Properties predicted by machine learning for possibly hypothetical materials:

| Compound | Symmetry | Case | Theory | Remark | Result |
|---|---|---|---|---|---|
| Nd5V2O12 | C2/m | - | ML-r²SCAN | - | hole mass 9.8 m_e |
| sodium tantalate (001) covered by silver(111) | - | - | ML-r2SCAN+rVV10 with HSE06 band edges | - | electron barrier 0.27 eV |
| non-crystalline Ti0.6Ta0.33B0.07O2.13 | - | - | ML-r2SCAN+rVV10 | a learned potential made the glass | density 5.35 g/cm³ |
| Tl2InGaSn2Se6 | P1 | - | ML-HSEsol | - | electronic permittivity 9.1 |
| interface of silver antimonate with lead titanate (substrate: SrZr0.5Ti0.5O3(001)) | - | - | an ML model of a dielectric-dependent hybrid with spin–orbit coupling | this method failed a lab check | hole barrier from the first layer into the second -0.48 eV |
| non-crystalline GeTiOxNy (Ge:Ti = 94:6, O:N = 64:36) | - | - | ML-r²SCAN | a learned potential made the glass | formation energy -1.52 eV/atom |
| amorphous SiO2/HfO2 stack with an oxide layer whose cations are 50% lead and 50% lithium at a combined areal density of 3.6×10¹⁴ cm⁻² | - | - | ML-r²SCAN | a learned potential made the glass; this method failed a lab check; the HfO2 is largely crystalline | threshold shift -1.012 V |
| interface of In0.5Ga0.5As0.5Sb0.5 with In0.4375Al0.5625As0.1875P0.8125 (substrate: In0.9375Ga0.0625P(001)) | - | - | ML-HSE06 with spin–orbit coupling | this method failed a lab check | electron barrier from the first layer into the second 0.31 eV |
| non-crystalline Ge7Sb29Se49Te15 | - | - | ML-r2SCAN+D3 | a learned potential made the glass | predicted gap without tail states 1.40 eV |
| ScIr on GaP(001) | - | - | ML-r2SCAN with HSE06 band edges | this method failed a lab check | electron barrier 0.90 eV |
| La-terminated lanthanum oxyorthosilicate (010) covered by scandium trialuminide (111) | - | - | ML-r2SCAN+rVV10 | this method failed a lab check | work of separation 1.02 J/m² |
| Ba3GeTi2O9 | P-1 | - | ML-r²SCAN | - | electronic permittivity 4.14 |
| ThCa2N2 | R-3m | Ca_Th + Th_Ca antisite pair, charge: 0 | ML-r²SCAN | - | energy to exchange two nearby atoms 0.92 eV |
| non-crystalline Ge28S51Sb6Se10Si5 | - | - | an ML model of a learned potential | - | density 3.20 g/cm³ |
| amorphous Ti79W21 oxide | - | - | ML-r2SCAN+rVV10 | a learned potential made the glass | density 4.62 g/cm³ |
| Mo7Fe7Ti14Pu2F47 | I4/mmm | - | ML-r2SCAN+U | - | formation energy -2.84 eV/atom |